Properties predicted by machine learning (not calculations):

When V_{Mo} in Mo3Li2Se4 [P2/m, monoclinic] is calculated with ML-HSE06 (remark: further charges may be stable), the (0/+) level relative to the valence band maximum is 0.35 eV.
We ran ML-RPBE on the Al2Fe5V (110) surface [Fm-3m, cubic] and found that its C adsorption energy (RPBE) is 1.09 eV.